Surrogate-model predictions

At the ML-HSE06 level, the nearest-neighbour configuration of a single O atom replacing P and the P vacancy in zinc-blende InP (remark: shallow levels aren't counted) shows a +2/0 level below the conduction band minimum of 0.61 eV.

At the ML-estimated HSE06 level, Si on the Al site paired with a Fe interstitial in α-Al2O3 in R-3c shows a complex binding energy for total charge +3 of -0.65 eV.

At the estimated HSE06 level, Nb on Hf's site next to Ta on Hf's site in m-HfO2 (remark: shallow levels aren't counted) shows a transition level above valence band (0/-1) of 4.75 eV.

According to ML-HSE06, O on the Si site next to Pt on the Si site in 3C-SiC (remark: shallow levels aren't counted) has a transition level for +1/0 relative to the VBM of 0.8 eV.

At the ML-predicted r2SCAN level, Mo-site In with an adjacent Mo vacancy in bcc Mo shows a diffusion barrier of 1.68 eV.

According to ML-HSE06, Sb on the Zn sublattice and Cd occupying one Zn site on neighbouring sites in zinc-blende ZnSe (remark: shallow levels aren't counted) has an energy of the 0/-1 transition above the valence band top of 2.1 eV.

At the ML-estimated HSE06 level, Sn on the Si sublattice as a nearest neighbour of a single Li interstitial in zinc-blende SiGe (an ordered alloy) shows a binding energy associated with Sn_Si(0) + Li_i(+1) → Sn_Si–Li_i(+1) of 0.09 eV.

According to ML-HSE06, the nearest-neighbour pair of Ca at a site normally held by Zr and Ti on the Hf sublattice in HfZrO4 in Pc (an ordered alloy) has a fixed-charge binding energy for Ca_Zr(-2) + Ti_Hf(-2) → Ca_Zr–Ti_Hf(-4) of -0.54 eV.

At the ML-HSE06 level, N in interstitial configuration carrying total charge -1 in ZrO2 in P21/c (monoclinic) shows an activation energy for migration of 2.14 eV.

According to surrogate HSE06, Se on the O sublattice immediately neighbouring Ni occupying one Hf site in hafnon, HfSiO4 (remark: shallow levels aren't counted) has a transition level above valence band (-2/-3) of 6.27 eV.

According to estimated HSE06, Fe on Al moving with a neighbouring V_Al in the -1 charge state in AlN in P63mc (wurtzite) has a migration enthalpy of 2.74 eV.

At the ML-HSE06 level, P occupying one O site and one Fe atom in place of a host Zn atom side by side in wurtzite ZnO shows a binding energy, neutral complex from neutral partners of 1.56 eV.